Estimates for ideal, clean interfaces

Task: estimate the estimated r2SCAN+rVV10 result for cubic Cr (110)/hexagonal YSi2 (11-20).
Answer: work of separation 2.9 J/m^2

Q: What does estimated r2SCAN+rVV10 give for Fm-3m LaS(100) on P63/mmc Pt2Si3(10-10)?
A: The work of separation is 1.72 J/m^2.

Task: estimate the estimated r2SCAN+rVV10 result for P63/mmc Cd(10-11) on Fd-3m LiZn(100).
Answer: work of separation 1.88 J/m^2

Q: What does estimated r2SCAN+rVV10 give for P63/mmc La(0001) on Pm-3m MgPd(100)?
A: The work of separation is 3.18 J/m^2.

Task: estimate the estimated r2SCAN+rVV10 result for P4/nmm HfSiS(001) on Pm-3m BaMoO3(100).
Answer: work of separation 1.03 J/m^2

Task: estimate the estimated r2SCAN+rVV10 result for hexagonal CuS (0001)/cubic LiGa (111).
Answer: work of separation 1.39 J/m^2

Q: What does estimated r2SCAN+rVV10 give for hexagonal AlTi4N3 (0001)/orthorhombic PtSi (100)?
A: The work of separation is 4.45 J/m^2.

Q: What does estimated r2SCAN+rVV10 give for rhombohedral Ca2AsI (0001)/orthorhombic TlF (100)?
A: The work of separation is 0.17 J/m^2.

Task: estimate the estimated r2SCAN+rVV10 result for cubic SmRh (110)/hexagonal PdTe (10-10).
Answer: work of separation 2.01 J/m^2

Q: What does estimated r2SCAN+rVV10 give for cubic NiAl (111)/hexagonal GaS (0001) (remark: this method failed a lab check: work of separation)?
A: The work of separation is 0.88 J/m^2.

Task: estimate the estimated r2SCAN+rVV10 result for orthorhombic HfSi2 (010)/cubic Ge (110) (remark: this method failed a lab check: work of separation).
Answer: work of separation 2.48 J/m^2

Q: What does estimated r2SCAN+rVV10 give for Fm-3m CaF2(110) on R-3m CaCN2(01-12)?
A: The work of separation is 1.11 J/m^2.